- a-Sr29.3Ge13.8O56.9: an ML model of a learned potential dens. 4.28 g/cm3
- amorphous Hf53Al26Lu21 oxide: ML-r²SCAN with HSE06's shift (remark: a learned potential made the glass; this method failed a lab check) estimated Tauc gap 5.61 eV
- Mo(110) in contact with Li-terminated LiAlO2(101) (γ-LiAlO2 type): ML-r²SCAN+rVV10 with HSE06 band edges n-type barrier height 1.94 eV
- AlGe2N3 (space group #62): ML-r2SCAN (remark: without LO-TO splitting) highest Γ-point phonon frequency 823 cm-1
- ZnS0.25Se0.5Te0.25/In0.625Ga0.375As0.125P0.875 on GaAs(001): ML-HSE06 + spin-orbit coupling (remark: this method failed a lab check) CBO (In0.625Ga0.375As0.125P0.875 − ZnS0.25Se0.5Te0.25) -0.23 eV
- Zn-Ni compound ZnNi5 (space group #191), (10-11) facet: ML-r2SCAN γ_surf 2.12 J/m^2
- Cu(110)/ML ZrSe2 junction: ML-r²SCAN+rVV10 with HSE06 band edges (remark: this method failed a lab check) n-type barrier height 0.24 eV
- Ca(001) in contact with HfGeO4(112) (scheelite type): ML-r²SCAN+rVV10 (remark: this method failed a lab check) work of interfacial separation per unit area 2.60 J/m^2
- amorphous W43Si43N14 oxynitride with 22% N: ML-r²SCAN+rVV10 (remark: a learned potential made the glass) Young's modulus E 71 GPa
- amorphous SiO2/HfO2 gate stack with 75% Sm–25% Y oxide dipole layer: ML-r2SCAN (remark: a learned potential made the glass; this method failed a lab check; the HfO2 is largely crystalline) shift in threshold voltage -0.477 V
- Pb2IBrF2 (space group #129): ML-r2SCAN shear modulus of elasticity 13.6 GPa
- stack with Nb oxide between amorphous SiO2 and amorphous HfO2 at a coverage of 10.9×10¹⁴ cations/cm²: ML-r2SCAN (remark: a learned potential made the glass; this method failed a lab check; the HfO2 is largely crystalline) shift in threshold voltage -0.238 V
- KIO3 (space group Cmcm): ML-r2SCAN hole effective mass 1.74 mₑ
- CaPbGeBr6 (space group #163): ML-r²SCAN+rVV10 E_f -1.29 eV atom⁻¹
- zirconium ruthenium boride (Zr2RuB6) (space group #55): ML-r2SCAN plasma energy 2.88 eV
- scandium tin antimonide (Sc8SnSb5) (space group #82), (100) facet: ML-r2SCAN vacuum work function 3.73 eV